Surrogate-model predictions

estimated HSE06 gives F at the C position next to Mg at the C position in 4H-SiC an E$_{bind}$ (positive if bound) for neutral pair from neutral constituents of 3.95 eV.